Neither calculated nor measured, every value below is a machine-learned model's estimate of what the named method would find. Some random noise has been added.

Next is a defect pair in GaSb (F-43m) with the Ag_i defect next to the Pd_Ga substitutional defect (remark: all defects neutral), where ML-predicted HSE06 puts the defect-pair binding energy at about 1.36 eV.
This section concerns monolayer MoSe2 containing substitutional H on the Se site and one vanadium atom in place of a host Mo atom as nearest neighbours, whose association energy (energy released on pairing, with all species neutral) in ML-predicted HSE06 is 0.9 eV.
With exchange and correlation described by ML-predicted HSE06, the neutral binding energy (referenced to the two isolated neutral defects, positive if pairing is favoured) for the first-neighbour pair formed by the Bi-on-O substitution and Pd on the Ge sublattice in GeO2 (P42/mnm) is 2.9 eV.
Property: defect-defect binding energy; system: the nearest-neighbour configuration of Si occupying one O site and the Hf-on-Cu substitution in Cu2O (Pn-3m) (remark: all defects neutral); ML-predicted HSE06 value: 0.6 eV.
The ML-predicted HSE06 functional places the defect-pair binding energy for the first-neighbour pair formed by Ba at a site normally held by Zn and the Te-on-O substitution in crystalline InGaZnO4, with Ga and Zn ordered in rows (remark: all defects neutral) at -0.44 eV.
According to ML-predicted HSE06, the defect-pair binding energy for an interstitial N atom next to a single Hf interstitial in AlAs (F-43m) (remark: all defects neutral) equals 3.1 eV.
In the ML-predicted HSE06 description of C substituting for O and the Pt interstitial in adjacent positions in the ZrO2 lattice, the neutral binding energy (referenced to the two isolated neutral defects, positive if pairing is favoured) is about 4.43 eV.
For the binding energy for interstitial Cl adjacent to the Ag interstitial in Y2O3 (remark: all defects neutral), the ML-predicted HSE06 value is 4.23 eV.
Density functional theory with ML-predicted HSE06 puts the pair binding energy (neutral charge states, negative if unbound) for C substituting for O adjacent to one Al atom in place of a host Sc atom in Sc2O3 (Ia-3) at 0.3 eV.
If you need the pair binding strength (energy by which the neutral pair lies below its separate neutral constituents) for Na at a site normally held by Hf adjacent to substitutional Ag on the Hf site in HfO2 (P21/c), ML-predicted HSE06 gives about -0.07 eV.
[ML-predicted HSE06] The pair dissociation energy (energy needed to split the neutral pair into isolated neutral defects) for zinc-blende AlAs with a single Ge atom replacing Al sitting right next to the Ni-on-Al substitution is 0.62 eV.
When the Pt adatom paired with H occupying one Se site at nearest-neighbour distance in monolayer MoSe2 is treated with ML-predicted HSE06, the pair stabilization energy (energy saved by combining two neutral defects into a neutral complex) is about 2.29 eV.
The neutral complex binding energy for one Ru atom in place of a host Si atom as a nearest neighbour of an extra Au atom between lattice sites in HfSiO4, according to ML-predicted HSE06, is about 1.7 eV.
[ML-predicted HSE06] The pair binding energy (neutral charge states, negative if unbound) for a pair of adjacent defects in ZnTe (F-43m) comprising a single Li interstitial and an extra Sc atom between lattice sites is 0.4 eV.
ML-predicted HSE06 puts the pair binding energy (energy of the isolated neutral defects minus that of the neutral pair) for a complex of a single H interstitial and the Te_N substitutional defect at nearest-neighbour separation in wurtzite AlN at 0.4 eV.
Checked the ML-predicted HSE06 binding energy (energy released when two neutral defects form a neutral pair) for zinc-blende GaSb containing Br on the Sb sublattice and As at a site normally held by Sb as nearest neighbours and got 0.5 eV.
